A fitted model's guesses for real and hypothetical materials.

[ML-r2SCAN+rVV10] bilayer CuC3NH4I (remark: this method failed a lab check): work of separation = 0.224 J/m²
[ML-r2SCAN+rVV10 with HSE06 band edges] fcc Pb(111) deposited on cubic RbF(100), fit 2 (remark: this method failed a lab check): electron barrier = 3.00 eV
[ML-r2SCAN+rVV10] H13C20S2Br9O10 (space group C2/c): estimated band gap = 3.19 eV
[ML-r2SCAN] trigonal NaAgZrCl6 (space group #163): electronic permittivity by r2SCAN = 3.34
[ML-r2SCAN+rVV10] rhombohedral Mg4SeO7(01-12) surface (space group #148): ionization potential = 5.95 eV
[ML-QSGW] tetragonal Mg2CdBeSe4 (space group #121): estimated band gap = 4.27 eV
[ML-r2SCAN+rVV10] BiCuS2 (space group Pnma), temperature: 300: mean lattice thermal conductivity with one isotope of each element at 300 K by the Boltzmann equation in r2SCAN = 2.93 W/(m K)
[ML-r2SCAN+rVV10] triclinic SrSb2F12 (space group #2): electron effective mass = 0.80 m_e